# Output of a DFT surrogate (not first-principles results)

crystal & space group & system & theory & result \\
\hline
As4Sc3Sr & Pmmm, No. 47 & (010) face & ML-RPBE & adsorption energy of O by RPBE -0.04 eV \\
V3CoNiMo9P4W5 & I4/mmm & (101) surface & ML-BEEF-vdW, on RPBE's structures & adsorption energy of H by BEEF-vdW -0.78 eV \\
HgMn3N2 & P63/mmc, No. 194 & (0001) face & ML-r2SCAN meta-GGA & adsorption energy of OH by r2SCAN -0.88 eV \\
Ba2S5Sb2 & P-3m1, No. 164 & (0001) face & ML-r2SCAN meta-GGA & adsorption energy of H2O by r2SCAN -0.34 eV \\
Ni8Sb & I4/mmm & (104) surface & ML-RPBE & adsorption energy of CO by RPBE -1.67 eV \\
Ge2MgPt4 & P42/mnm, No. 136 & (110) face & ML-RPBE & adsorption energy of C by RPBE 3.10 eV \\
KO15P5Pb2 & Pc, No. 7 & (110) face & ML-RPBE & adsorption energy of C by RPBE 4.80 eV \\
Fe4RuTh & P-6m2, No. 187 & (11-20) face & ML-r2SCAN meta-GGA & adsorption energy of O by r2SCAN -2.60 eV \\
B4EuLaN2Rh4 & R3m, No. 160 & (01-15) face & ML-RPBE & adsorption energy of C by RPBE 2.32 eV \\
CeI2S2 & P-1, No. 2 & (01-1) face & an ML model of the study of adsorption in HSE06 (starting from r2SCAN+rVV10's structures) & adsorption energy of CO by HSE06 -0.08 eV \\
Ga2Ir2Th & I4/mmm, No. 139 & (112) face & ML-RPBE & adsorption energy of OOH by RPBE 2.72 eV \\
Ag2Ba5P & C2/c, No. 15 & (100) face & an ML model of the study of adsorption in HSE06+D4 (starting from r2SCAN's structures) & adsorption energy of CO by HSE06+D4 -1.37 eV \\
Ti2Co2Ga & P4/mbm & (102) surface & ML-RPBE & adsorption energy of C by RPBE 1.43 eV \\
Pd2Co3 & R-3m & (0001) surface & ML-r2SCAN meta-GGA & adsorption energy of H by r2SCAN -0.19 eV \\
C3Co4Sn & P63/mmc, No. 194 & (0001) face & ML-r2SCAN meta-GGA & adsorption energy of H by r2SCAN -0.53 eV \\
Co2HfSc & P321 & (10-12) surface & ML-r2SCAN meta-GGA & adsorption energy of OH by r2SCAN -2.35 eV \\